Formula  Symmetry  System  Method  Remark  Transition level above valence band (+1/0) [eV]
AcYRb$_2$O$_4$  No. 10  Ba on the Rb site (BaRb)  ML-DD-RSH-CAM  further charges may be stable  5.8
Al$_6$C$_5$  No. 12  C monovacancy (VC)  ML-DFT-HSE06  further charges may be stable  1.2
LiC$_2$O$_2$  No. 12  Cl on the O site (ClO)  ML-r²SCAN with HSE06 band edges  further charges may be stable  1.7
Al$_2$BeMgO$_4$F$_2$  No. 62  F monovacancy (VF)  ML-DD-RSH-CAM  further charges may be stable  7.3
BeSi$_9$GeSb$_2$As$_7$  No. 2  Sb monovacancy (VSb)  ML-r²SCAN with HSE06 band edges  further charges may be stable  0.1
ZnTiO3  R3c  interstitial H  ML-DD-RSH-CAM  further charges may be stable  4.1
SnPd$_2$O$_6$  No. 12  Sn-on-O antisite defect (SnO)  ML-DFT-HSE06  further charges may be stable  1.8
AlGaN$_2$  No. 156  C on the N site (CN)  ML-r²SCAN with HSE06 band edges  further charges may be stable  0.6
MgGa$_2$O$_4$ (magnesium gallate)  No. 91  F on the O site (FO)  ML-DFT-HSE06  further charges may be stable  4.7
Bi$_4$Au$_3$Sm$_3$  No. 220  vanadium on the Sm site  ML-DFT-HSE06  further charges may be stable; 4f levels left out  0.0
Al4Sb3As  I-42m  As on Al's site  ML-DD-RSH-CAM  further charges may be stable  0.8
Hf3ZrO8  P1  Fe on Hf's site  ML-r²SCAN with HSE06 band edges  further charges may be stable  1.0
GaInO$_3$  No. 148  Sn on the Ga site (SnGa)  ML-r²SCAN with HSE06 band edges  further charges may be stable  3.4
GaGeSiP  No. 160  P-on-Ga antisite defect (PGa)  ML-r²SCAN+rVV10 with HSE06 band edges  further charges may be stable  0.8
Mg$_2$ICl$_3$  No. 166  I monovacancy (VI)  ML-r²SCAN+rVV10 with HSE06 band edges  further charges may be stable  3.8
C15H13NO7S  P-1  interstitial O  ML-DFT-HSE06  further charges may be stable  0.5
NaScGeS4  Pnma  Sc on Ge's site  ML-DFT-HSE06  further charges may be stable  0.6
SrC$_2$ (strontium dicarbide)  No. 139  C monovacancy (VC)  ML-DFT-HSE06  further charges may be stable  1.8
NdKS$_2$  No. 166  Mg on the Nd site (MgNd)  ML-r²SCAN+rVV10 with HSE06 band edges  further charges may be stable; 4f levels left out  0.7
TlKO$_2$  No. 166  H in an interstitial position (H$_{i}$)  ML-DD-RSH-CAM  further charges may be stable  3.0
Mg2Cu4Si2Se7O  Pmn21  Sm on Mg's site  ML-DFT-HSE06  further charges may be stable; 4f levels left out  1.7
TiMgN$_2$  No. 166  N monovacancy (VN)  ML-r²SCAN with HSE06 band edges  further charges may be stable  1.4
InCoO$_3$  No. 63  O interstitial (O$_{i}$)  ML-r²SCAN with HSE06 band edges  further charges may be stable  1.0
MnKP  No. 194  P monovacancy (VP)  ML-DFT-HSE06  further charges may be stable  1.2